Estimates, from a fitted model

# ML-estimated total thermal conductivity [W/(m K)]; ML-estimated shear modulus [GPa]; ML-estimated enthalpy of formation [eV per atom]; ML-estimated volume per atom [Å³]; ML-estimated bulk modulus B [GPa]
SrSc2Si3S10, 1.36 23.7 -1.45 22 45.7
HfSbRh (F-43m, #216), 9.5 69 -1.03 20 146
BaTe2As2, 0.78 16.0 -0.79 32 28.5
NaAgS, 0.92 19.8 -0.70 20 44.8
LiAgSe, 1.02 20.2 -0.73 19.2 49.7
Ba3Ga2SbF15, 1.04 22.5 -3.37 14.8 42.7
Hg0.09Be0.91Te, 7.7 34.4 -0.42 23 60
Hg0.81Cd0.19Te, 0.94 14.5 -0.21 34 42.3
CdSi3, 9.1 40.8 0.09 19.7 76
Ca4TeBr6, 0.89 13.2 -2.21 31 25.0
BaSiTe3, 0.62 10.7 -0.96 35 23.1
CdLa2Te4, 0.94 17.7 -1.40 34 42.4
Mn2In0.04Sc1.96O7, 4.73 118 -2.82 10.1 231
Cd3SnO, 12.4 12.3 -0.40 20 62
RbHgAsS3, 0.54 10.4 -0.58 27 20.0
Zn7GeAs2P4, 2.47 43.0 -0.32 19.0 72
I2O7, 5.6 23.7 -0.14 14.4 28.2
Ca0.67Sr0.33F2, 4.00 38.5 -4.23 14.4 76
SrBiNiSe3F, 0.75 20.7 -1.32 23 42.7
TmMnSb, 3.90 39.0 -0.71 22 67
Cs3HfF7, 0.84 12.1 -3.58 21 24.8
ZrCuGe, 15.2 77 -0.64 16.2 130
K3Bi2I6Cl3, 0.276 6.9 -1.12 39 14.2
LuBe13 (Fm-3c, #226), 58 127 -0.17 9.4 123